These calculated values have been blurred a little, so none is exact.

With exchange and correlation described by approximate DFT (r2SCAN), the migration barrier (in all three dimensions) for Pt migration by the interstitial mechanism in SrTiO3 (I4/mcm, tetragonal, charge +2) is about 4.2 eV.
With approximate hybrid DFT (HSE06), the migration barrier (in all three dimensions) for He hopping between interstitial positions in gallium phosphide (GaP) (q=0) is about 1.34 eV.
For reference, the approximate hybrid DFT (HSE06) migration barrier (in all three dimensions) for B hopping between interstitial positions in 3C-silicon carbide (q=+1) (remark: The lowest form's or the saddle's largest moves, in the smaller cell and then in HSE06, add up to over 0.8 Å, so HSE06's value is less sure) is 0.96 eV.
Within approximate DFT (r2SCAN), the migration barrier (in all three dimensions) for Y migration by the vacancy mechanism in SnO2 (P42/mnm, rutile, on Sn's site, paired with a vacancy of Sn, charge -5) (remark: r2SCAN's barrier changed by -0.40 eV from the smaller supercell to the larger, so it may not be converged in the cell's size; The guest and the vacancy have formal charges of one sign, so they may repel, and be kept together only by the definition) comes to about 2.2 eV.
In this work, the migration barrier (in all three dimensions) for Sn hopping between interstitial positions in bixbyite yttrium oxide (q=0) (remark: The lowest form's or the saddle's largest moves, in the smaller cell and then in HSE06, add up to over 0.8 Å, so HSE06's value is less sure) at the approximate DFT (r2SCAN) level is about 1.28 eV.
The approximate DFT (r2SCAN) migration barrier (in all three dimensions) for In-vacancy-assisted migration of In-site Sn in bixbyite indium oxide (q=-2) is 2.05 eV.
[approximate hybrid DFT (HSE06)] The migration barrier (in all three dimensions) for Mg hopping between interstitial positions in diamond-cubic carbon (q=+2) is about 2.3 eV.
